Rough figures, taken from calculations and perturbed at random

## wurtzite GaN, P occupying one N site as a nearest neighbour of one Cd atom in place of a host Ga atom
approximate HSE06 results
remark: Cd_Ga–P_N can rearrange into a lower defect
stabilization energy of the pair in Cd_Ga(-1) + P_N(0) → Cd_Ga–P_N(-1): 0.12 eV

## α-Al2O3, first-neighbour pair formed by Ga occupying one Al site and Cu at an interstitial site
approximate HSE06 results
+3/+2 level, VBM-referenced: 0.78 eV

## 4H-SiC, nearest-neighbour pair of an interstitial O atom and C at an interstitial site
approximate HSE06 results
charge transition level (+2/+1) below the conduction band minimum: 1.71 eV

## Si-I, one C atom in place of a host Si atom as a nearest neighbour of substitutional Au on the Si site
approximate HSE06 results
energy gain upon Au_Si(+1) + C_Si(0) → Au_Si–C_Si(+1): 0.11 eV

## baddeleyite (ZrO2), Mg on Zr's site next to Mg on Zr's site
approximate HSE06 results
remark: the host may rearrange around Mg_Zr–Mg_Zr(0); the host may rearrange around Mg_Zr–Mg_Zr(-1)
0/-1 charge-state transition energy above the VBM: 2.72 eV

## beta-Ga2O3, Li_Ga substitution beside a chlorine atom occupying an oxygen site
approximate HSE06 results
ε(0/-1) − E_V: 1.23 eV

## alpha-quartz SiO2 (P3221), Hf on Si's site next to interstitial H
approximate HSE06 results
binding energy with pair and constituents neutral: 0.22 eV

## Hf0.5Zr0.5O2 in hafnia's polar orthorhombic form, with Hf and Zr in alternate (001) planes, complex of a H_i interstitial and an extra, interstitial O atom
approximate HSE06 results
binding energy with the Fermi level at mid-gap: 0.77 eV

## monoclinic HfO2 (P21/c), nearest-neighbor pair of a nitrogen interstitial and substitutional sulfur on the oxygen sublattice
approximate HSE06 results
remark: S_O–N_i(+8) may not be converged; S_O–N_i(+6) may not be converged; S_O–N_i can rearrange into a lower defect; a level of S_O–N_i may be missing
E(+8/+6) − E_VBM: 0.67 eV

## wurtzite AlN, vacant N site beside O substituting for N
approximate HSE06 results
remark: O_N–v_N(+4) may not be converged
binding energy of the complex formed via O_N(+1) + v_N(+3) → O_N–v_N(+4): -1.23 eV